ML-r2SCAN with HSE06 band edges predicts that Cu-site Zn in CuBaSiTe$_3$ (No. 5) (remark: further charges may be stable) has a transition level above valence band (0/-1) of 1.58 eV.
ML-HSE gives Cd on Rb's site in RbCdI3 (Pnma) (remark: further charges may be stable) a transition level above valence band (0/-1) of 2.33 eV.
ML-HSE predicts that Ge-site Al in Be$_2$RaGe$_2$O$_7$ (No. 31) (remark: further charges may be stable) has a transition level above valence band (0/-1) of 1.26 eV.
ML-DD-RSH-CAM predicts that Rb vacancy in RbK2Pr(PO4)2 (P-3m1) (remark: further charges may be stable; 4f levels left out) has a transition level above valence band (0/-1) of 2.31 eV.
ML-DD-RSH-CAM predicts that the H interstitial in VBa$_2$N$_3$ (No. 64) (remark: further charges may be stable) has a transition level above valence band (0/-1) of 2.52 eV.
ML-r2SCAN with HSE06 band edges predicts that In-site Mg in ordered CuInSe$_{0.5}$S$_{1.5}$ (No. 5) (remark: further charges may be stable) has a transition level above valence band (0/-1) of 0.03 eV.
ML-HSE gives Mo vacancy in Mo3S7 (Cm) (remark: further charges may be stable) a transition level above valence band (0/-1) of 0.54 eV.
ML-HSE predicts that N-site S in Mg$_3$CaSiN$_4$ (No. 88) (remark: further charges may be stable) has a transition level above valence band (0/-1) of 3.63 eV.
ML-HSE predicts that C on N's site in Cs2(N3)I (P4/mbm) (remark: further charges may be stable) has a transition level above valence band (0/-1) of 2.23 eV.
ML-HSE gives O-site N in BaSe$_2$O$_5$ (No. 60) (remark: further charges may be stable) a transition level above valence band (0/-1) of 1.67 eV.
ML-HSE gives B-site In in BAsO$_4$ (No. 152) (remark: further charges may be stable) a transition level above valence band (0/-1) of 5.37 eV.
ML-HSE predicts that Hf-site Ti in o-HfO$_2$ (No. 29) (remark: further charges may be stable) has a transition level above valence band (0/-1) of 3.68 eV.
ML-r2SCAN with HSE06 band edges predicts that N on O's site in ZnGeO3 (R-3) (remark: further charges may be stable) has a transition level above valence band (0/-1) of 2.34 eV.
ML-r2SCAN+rVV10 with HSE06 band edges predicts that Se-site As in In$_6$Se$_7$ (No. 11) (remark: further charges may be stable) has a transition level above valence band (0/-1) of 0.00 eV.
ML-r2SCAN with HSE06 band edges gives Ga-site Mg in ordered In$_{0.125}$Ga$_{0.875}$P (No. 216) (remark: further charges may be stable) a transition level above valence band (0/-1) of 0.05 eV.
ML-r2SCAN with HSE06 band edges predicts that Ag vacancy in AgAlS2 (I-42d) (remark: further charges may be stable) has a transition level above valence band (0/-1) of 0.37 eV.
ML-r2SCAN with HSE06 band edges gives Y-site Mg in BiY$_3$O$_7$ (No. 2) (remark: further charges may be stable) a transition level above valence band (0/-1) of 1.15 eV.
ML-r2SCAN with HSE06 band edges predicts that Ga on Si's site in Cu2MgSiTeSe3 (Cm) (remark: further charges may be stable) has a transition level above valence band (0/-1) of 0.07 eV.
ML-HSE predicts that La-site Nb in Ti$_4$GaLa$_5$O$_{17}$ (No. 58) (remark: further charges may be stable) has a transition level above valence band (0/-1) of 4.07 eV.
ML-r2SCAN with HSE06 band edges predicts that Ca-site Li in cotunnite-type CaF$_2$ (remark: further charges may be stable) has a transition level above valence band (0/-1) of 2.31 eV.
ML-r2SCAN with HSE06 band edges gives the H interstitial in WLu$_2$O$_6$ (No. 19) (remark: further charges may be stable) a transition level above valence band (0/-1) of 4.56 eV.
ML-r2SCAN with HSE06 band edges gives As-site Si in Ca$_3$Ge$_2$As$_4$ (No. 14) (remark: further charges may be stable) a transition level above valence band (0/-1) of 0.25 eV.
ML-HSE gives Zn vacancy in MgZnTe2 (I-42d) (remark: further charges may be stable) a transition level above valence band (0/-1) of 0.69 eV.
ML-DD-RSH-CAM gives Ba-site K in MgBa$_2$C$_6$O$_6$N$_6$ (No. 148) (remark: further charges may be stable) a transition level above valence band (0/-1) of 1.58 eV.